formula, theory, remark, electron Schottky barrier [eV]
Fm-3m ThN(100) on F-43m SiC(110), ML-r2SCAN+rVV10 with HSE06 band edges, this method failed a lab check, 0.75
Fm-3m Cu(111) on Fm-3m Rb2TeCl6(111), ML-r2SCAN+rVV10 with HSE06 band edges, this method failed a lab check, 0.65
film of cubic BaMoO3(100) on cubic Bi4Si3O12(100), ML-r2SCAN+rVV10 with HSE06 band edges, this method failed a lab check, 1.72
film of cubic YP(100) on tetragonal SnO2(110), ML-r2SCAN+rVV10 with HSE06 band edges, this method failed a lab check, -0.31
film of tetragonal Zr3Te(110) on rhombohedral SnSb2Te4(0001), ML-r2SCAN+rVV10 with HSE06 band edges, this method failed a lab check, 0.01
film of fcc Pt(110) on wurtzite-derived Mg2PN3(100), ML-r2SCAN+rVV10 with HSE06 band edges, this method failed a lab check, 3.51
"film of orthorhombic Nb2B3(010) on cubic AlAs(110), lattice match 2", ML-r2SCAN+rVV10 with HSE06 band edges, this method failed a lab check, 1.00
film of cubic ErSb(100) on cubic SiC2N4(100), ML-r2SCAN+rVV10 with HSE06 band edges, this method failed a lab check; 4f levels left out, 2.86
Pm-3m LaCd(100) on P-4m2 AlInP2(112) [zincblende (110)], ML-r2SCAN+rVV10 with HSE06 band edges, this method failed a lab check, 0.89
Pm-3n W(100) on P2/c MgWO4(010), ML-r2SCAN+rVV10 with HSE06 band edges, this method failed a lab check, 0.41
"film of fcc Pt(111) on wurtz-stannite Cu2CdSiS4(010), lattice match 3", ML-r2SCAN+rVV10 with HSE06 band edges, this method failed a lab check, 1.38
film of orthorhombic LaRh(010) on antiperovskite Na3OCl(100), ML-r2SCAN+rVV10 with HSE06 band edges, this method failed a lab check, 0.10